This document contains no calculations or measurements, only machine-learned estimates of what each named method would give. Some random noise has been added.

ML-estimated hybrid DFT (HSE06) capture energy (drop in energy on adding one neutral interstitial to the neutral cluster) for a vacancy decorated with two B on adjacent substitutional sites in silicon after capturing a single Co interstitial: 3.22 eV.
The table lists the ML-estimated hybrid DFT (HSE06) neutral-interstitial binding energy for Ag at an interstitial site attached to a cluster of one Si substituted next to a vacancy in diamond-cubic Ge (Fd-3m) as 4.01 eV.
According to ML-estimated hybrid DFT (HSE06), the binding energy (positive if they attract) (between neutral defects) for an O_i-Ru_Ge pair in zincblende SiGe (an ordered alloy) equals 0.5 eV.
Question: For Ti(Al)-As(O) in corundum (Al₂O₃), what is the binding energy (> 0 is attractive) for neutral defects in ML-estimated hybrid DFT (HSE06)? Answer: 4.9 eV.
As for the C4V complex in Si after capturing one Na atom in an interstitial position, the trap binding energy (last interstitial only, all species neutral, positive if trapped) with ML-estimated hybrid DFT (HSE06) comes out at 4.65 eV.
Using ML-estimated DFT (r2SCAN), we find that the relaxed separation energy per unit area for a film of Rh(001) on O-terminated PdCoO2(0001) with Zr at 1/3 monolayer coverage at the interface (remark: not checked against measurements) is 3.8 J/m2.
The relaxed separation work (lower of the values for leaving the impurity on the film or on the substrate) obtained with ML-estimated DFT (r2SCAN) for the Al3Sc(111)-on-Al-terminated Ta2AlC(0001) interface carrying B at an areal density of 11.3 nm^-2 (remark: not checked against measurements) is 2.3 J/m2.
If ML-estimated DFT (r2SCAN) is used for ZnAl2O4(001) coated with Sn(100), with N at a coverage of 2/3 ML at the boundary (remark: not checked against measurements), the resulting relaxed separation energy per unit area is 0.8 J/m2.
According to ML-estimated hybrid DFT (HSE06), the association energy (neutral pair from neutral constituents, > 0 is attractive) for a complex of a Sb dopant on a Ge site and a P dopant on a Si site in zinc-blende Si₀.₅Ge₀.₅ (an ordered alloy) equals about 0.18 eV.
For a tin–nickel defect pair (Sn_Si–Ni_i) in diamond cubic Si, ML-estimated hybrid DFT (HSE06) gives the association energy (positive means attraction) for neutral defects as about -0.1 eV.
Estimated binding energy of the complex for neutral pair from neutral constituents (positive if bound) for a pair made of a hydrogen interstitial and substitutional ruthenium on the germanium site in zinc-blende SiGe (ordered arrangement of the alloy atoms) (ML-estimated hybrid DFT (HSE06)): about 2.1 eV.
Going by ML-estimated hybrid DFT (HSE06), the total binding energy (energy released on assembling the neutral cluster from isolated neutral defects) for a dopant-vacancy complex of composition BSnV in Si should be about 1.9 eV.
In this work, the dopant segregation energy for the a-SiO2/Si(100) heterointerface hosting the H interstitial (remark: an idealized interface; a learned potential made the glass) at the ML-estimated DFT (r2SCAN) level is -0.9 eV.
The short answer is that the ML-estimated DFT (r2SCAN) segregation energy per atom (most stable interface position minus a position inside the semiconductor) for an interstitial Ag atom at the boundary between Ge(111) and a film of Y (remark: an idealized interface) is -2.73 eV.
The value we adopt for the ML-estimated DFT (r2SCAN) solute segregation energy (energy with the dopant at its preferred interface site less that with it in the semiconductor) of interstitial Ag located at the Ge(110)/CaGe boundary (remark: an idealized interface) is about -1.00 eV.
